Within ML-r2SCAN meta-GGA, BiSrNbS3 [#63] is found to have an estimated VBM–CBM gap of 0.00 eV. Nitrogen on the tellurium site in Li2PbThTe4 [#10] was studied in ML-HSE06 hybrid DFT (remark: further charges may be stable), where its E(−/0) - E_VBM equals 0.00 eV. Within ML-r2SCAN meta-GGA, NbMnRu2 [#123] is found to have a plasma frequency of 4.15 eV. Within ML-r²SCAN+rVV10, C8H24FeHf2Se10Sn4 [#82] is found to have an effective mass of holes of 11.3 mₑ. Within ML-r²SCAN+rVV10 with HSE06 band edges, C2/m Ni3Sn4(100) on P21/m ZrS3(001) (remark: this method failed a lab check) is found to have an n-type SBH of 0.30 eV. CsAuI3(112) surface [#139] (from the bulk band edges) was studied in ML-r²SCAN+rVV10, where its ionization potential (IP) equals 5.93 eV. the VH2/BP(110) metal-semiconductor junction was studied in ML-r²SCAN with HSE06 band edges (remark: this method failed a lab check), where its n-type SBH equals 1.16 eV. Al20.1Si14.1La3O62.8 glass was studied in ML-HSE06 hybrid DFT (remark: a learned potential made the glass), where its estimated Eg including tail states equals 5.55 eV.